{"compound": "MgCrP2O7", "space_group": "P-1", "method": "ML-HSE06, on the structure from r²SCAN+U", "ε_inf": 2.75}
{"compound": "amorphous Al84P16 (at.%)", "method": "ML-r2SCAN meta-GGA", "remark": "a learned potential made the glass; the modulus is about 15% above a fully relaxed glass's", "modulus of elasticity in tension [GPa]": 85}
{"compound": "SrRuF6", "space_group": "P-1", "method": "ML-r²SCAN and HSE06", "ε_inf": 2.60}
{"compound": "InFeCuRu3", "space_group": "Fddd", "method": "ML-r2SCAN meta-GGA", "modulus of elasticity in shear [GPa]": 80}
{"compound": "zinc sulfide (110) (F-43m)/gallium nitride (11-20) (P6_3mc) heterostructure, coincidence cell 3", "method": "ML-r²SCAN+rVV10 with HSE06 band edges", "hole barrier from ZnS into GaN [eV]": 0.20}
{"compound": "interface of lead metagermanate with lanthanum aluminate, pseudomorphic on KTa0.25Sb0.75O3(001)", "method": "an ML model of a dielectric-dependent hybrid + spin-orbit coupling", "remark": "this method failed a lab check", "hole barrier from PbGeO3 into LaAlO3 [eV]": 0.69}
{"compound": "Nb(110) on V-ended SrVO3(001) (cubic perovskite structure)", "method": "ML-r²SCAN+rVV10", "remark": "this method failed a lab check", "work of interfacial separation per unit area [J/m2]": 3.62}
{"compound": "Al4Se5O5", "space_group": "Cc", "method": "ML-r²SCAN+rVV10", "effective mass of electrons [m_e]": 0.49}
{"compound": "hexagonal HfAt3", "space_group": "P6_3/mcm", "method": "ML-PBEsol + spin-orbit coupling", "intrinsic resistivity at 300 K [μΩ·cm]": 127}
{"compound": "(11-20)-oriented rhombohedral ZnSiO3 surface", "space_group": "R3c", "system": "from the bulk band edges", "method": "ML-HSE06 hybrid DFT", "ionization potential (IP) [eV]": 8.79}
{"compound": "cubic Pb3AgTe4", "space_group": "Pm-3m", "method": "ML-GW (G0W0 from HSE06)", "predicted band-gap energy [eV]": 0.13}
{"compound": "(001)-oriented orthorhombic ZnC surface", "space_group": "Pma2", "method": "ML-r²SCAN+rVV10", "surface energy per unit area [J/m2]": 0.69}
{"compound": "(110)-oriented cubic Ba6In2N surface", "space_group": "Fm-3m", "method": "ML-r2SCAN meta-GGA", "surface energy per unit area [J/m2]": 0.40}
{"compound": "pentamolybdenum trisilicide (101)/beryllium(0001) interface", "method": "ML-r²SCAN+rVV10", "remark": "this method failed a lab check", "work of interfacial separation per unit area [J/m2]": 3.51}
{"compound": "(102)-oriented monoclinic Fe3As3B2 surface", "space_group": "P2_1", "method": "ML-r2SCAN meta-GGA", "O adsorption energy (r2SCAN) [eV]": -0.40}
{"compound": "tetragonal La4MgPd15", "space_group": "P4/mmm", "method": "ML-r2SCAN meta-GGA", "formation enthalpy [eV per atom]": -0.73}